Formula & Space group & System & Functional & Remark & Result \\
\hline
K2CaMgP2 & Ibam, No. 72 & Cr substituting for Ca & ML-r2SCAN with HSE06 band edges & further charges may be stable & transition level ε(+/0) measured from the VBM 0.81 eV \\
Hg0.1875Zn0.25Cd0.4375Mg0.125Te/Hg0.3125Cd0.625Mg0.0625Te on CdS0.125Te0.875(001) & - & - & ML-HSE06+SOC & this method failed a lab check & valence band step from the second layer to the first layer -0.12 eV \\
melt-quenched amorphous GeYON (32.8 at.% Ge, 5.3 at.% Y, 38.4 at.% O and 23.5 at.% N) & - & - & ML-r2SCAN & a learned potential made the glass & form. energy -1.66 eV atom⁻¹ \\
Sr2Y2Se5 & Pnma, No. 62 & - & ML-r2SCAN & - & ε(0) 14.0 \\
Sn3IrPb9WN2 & R3m, No. 160 & - & ML-r2SCAN+rVV10 & - & predicted bandgap 0.00 eV \\
Cs6Rb2Fe2O7 & P2_1/c, No. 14 & - & ML-r2SCAN+U & - & bulk modulus 31.8 GPa \\
GaSe monolayer/Au (100) interface & - & - & ML-r2SCAN+rVV10 & - & ideal work of separation (unrelaxed) 0.55 J/m2 \\
RbYSe2(10-14) slab & R-3m, No. 166 & - & ML-r2SCAN & - & ionization potential (IP) 4.73 eV \\
amorphous Al27.8Ta6Y3.8O62.4 & - & - & ML-r2SCAN+rVV10 & a learned potential made the glass & Young's modulus (Y) 140 GPa \\
Ir3Lu on amorphous ZrO2 & - & - & ML-r2SCAN & a learned potential made the glass; this method failed a lab check & effective work function 4.14 eV \\
Fr2Mo2O7 & P-1 & - & ML-r2SCAN & - & effective mass of holes 18.0 m₀ \\
NbNiCu & Immm, No. 71 & - & ML-r2SCAN & - & ΔEf -0.10 eV atom⁻¹ \\